Neither calculated nor measured, every value below is a machine-learned model's estimate of what the named method would find. Some random noise has been added.

Method: surrogate DFT-HSE06; property: pairing energy (neutral pair from neutral constituents, energy released on pairing); structure: zinc at an interstitial site complexed with niobium at an interstitial site in zircon-type hafnium orthosilicate; value: about 0.2 eV.
The surrogate DFT-HSE06 value of the incremental binding energy (separate cluster and interstitial minus the combined complex, all neutral) for a vacancy with three Sn on neighbouring lattice sites in Si with the Ru_i defect attached is 2.4 eV.
Evaluating the dopant segregation energy for the zinc-on-Ge substitution at the boundary between Ge(110) and a film of La$_{2}$Ni$_{3}$ (remark: an idealized interface) with surrogate DFT-r2SCAN gives -0.7 eV.
If you need the relaxed separation energy per unit area for an interface holding an amount of fluorine equivalent to 2/3 ML between Rh(001) and ZnAl$_{2}$O$_{4}$(001) (remark: this method failed a lab check: a work of adhesion's change between two substrates), surrogate r²SCAN+rVV10 gives 0.7 J m-2.
[surrogate DFT-r2SCAN] The energy of segregation (dopant at the optimal interface site minus dopant in the semiconductor) for a substitutional magnesium atom at the plane of contact between Mo$_{3}$Ge and Ge(110) (remark: an idealized interface) is -2.0 eV.
Turning to aluminum on a host lattice site at the interface of Ta$_{3}$Sn on Si(110) (remark: an idealized interface), the surrogate DFT-r2SCAN bulk-to-interface segregation energy amounts to about -1.56 eV.
The surrogate DFT-r2SCAN functional places the relaxed film-substrate work of separation for the Na(110)/BaO(001) interface after the addition of hydrogen at 13.1 atoms per nm² (remark: not checked against measurements) at about 0.80 J m-2.
The surrogate DFT-HSE06 functional places the interstitial trapping energy (energy before capture minus energy after, neutral charge states throughout) for the P4V cluster in diamond cubic elemental silicon after capturing the Nb_i defect at 1.9 eV.
According to surrogate DFT-HSE06, the binding energy E_b for neutral defects (positive if bound) for a nearest-neighbor H_Ge–Ti_Ge pair in germanium equals 1.5 eV.
Turning to Sr on Ge's site next to interstitial S in diamond-cubic Ge (Fd-3m), the surrogate DFT-HSE06 pairing energy (isolated defects minus complex) for neutral pair from neutral constituents amounts to 1.5 eV.
For a dopant-vacancy complex of composition As2MgV in diamond-cubic germanium (Fd-3m), we find the surrogate DFT-HSE06 total binding energy (neutral cluster relative to all its separate neutral parts, positive if bound) to be about 5.2 eV.
